crystal  symmetry  method  hole mass [m_e]
SrNi₃(As₂O₇)₂  #14  ML-r2SCAN+U  15.9